Estimates only: a machine-learned model predicted what each named method would give, and no value below is a calculation or measurement. Some random noise has been added.

Density functional theory with surrogate HSE06 hybrid DFT puts the Eb (energy cost of separating the pair) for neutral defects for an O atom occupying an As lattice site paired with a Mn interstitial defect in zinc-blende boron monoarsenide at about 1.8 eV.
The surrogate HSE06 hybrid DFT result for the pairing energy for neutral pair from neutral constituents (energy released on pairing) of a defect pair of a Fe interstitial and a vanadium interstitial in 2H-WSe2 (P6_3/mmc, no. 194) is 2.2 eV.
Using surrogate HSE06 hybrid DFT, we find that the E_b for neutral pair from neutral constituents (energy released on pairing) for the F_O-P_O complex in InGaZnO₄ (P2/m, an ordered alloy) is about 1.6 eV.
The predicted neutral-pair binding energy (positive when the pair is more stable than its separate neutral parts) for the H_Se substitutional defect in the first coordination shell of C at a site normally held by Se in single-layer MoSe<sub>2</sub>, using surrogate HSE06 hybrid DFT, is 0.8 eV.
For the E_bind (positive = bound) for neutral pair from neutral constituents of As on Ti's site next to interstitial vanadium in tetragonal SrTiO3 (I4/mcm), surrogate HSE06 hybrid DFT yields 1.87 eV.
Going by surrogate HSE06 hybrid DFT, the binding energy (positive if they attract) (between neutral defects) for the F-Y pair (F_{O}–Y_{Ti}) in tetragonal STO (#140) should be 3.4 eV.
Checked the surrogate HSE06 hybrid DFT pairing energy (positive if bound) for neutral pair from neutral constituents for interstitial C next to interstitial H in zinc-blende AlAs (F-43m) and got 3.47 eV.
The surrogate HSE06 hybrid DFT result for the association energy (neutral pair from neutral constituents, energy cost of separating the pair) of a bismuth–hydrogen defect pair (Bi_Si–H_i) in zircon (ZrSiO4) is about 1.83 eV.
Going by surrogate HSE06 hybrid DFT, the complex binding energy (neutral defects, isolated defects minus complex) for the Hf-Cu pair (Hfᵢ–Cuᵢ) in cubic Y₂O₃ should be 1.1 eV.
Using surrogate HSE06 hybrid DFT, we find that the binding energy Eb (neutral defects, > 0 is attractive) for the (N_i–W_i) defect complex in orthorhombic disilicon dinitride oxide (Cmc21, No. 36) is 6.1 eV.
Surrogate HSE06 hybrid DFT puts the binding energy (positive if they attract) (between neutral defects) for the S–Sc complex (S_{O}–Sc_{i}) in theta-Al2O3 at -1.2 eV.
For the Pt(Zn)–S(O) pair in wurtzite zinc monoxide, the surrogate HSE06 hybrid DFT pairing energy (> 0 is attractive) for neutral pair from neutral constituents is 0.7 eV.
